ML-DFT-r2SCAN predicts that trigonal Y₂Bi₂Te₇ (P3₁21, no. 152) has a static dielectric constant of 37.
ML-r2SCAN+U, with HSE06's ε∞ predicts that trigonal Nd₃Ti₄Tl₂H₃O₁₅ (P3m1, no. 156) has a static dielectric constant of 43.